Ge/In0.9375Al0.0625P on GaAs(001)
functional: ML-HSE06 + spin-orbit coupling
remark: this method failed a lab check
valence band step from In0.9375Al0.0625P to Ge: 0.86 eV